If I recall correctly, Gd3HfSi6Pt6Rh3 has an ML-estimated melting point of 1900 K.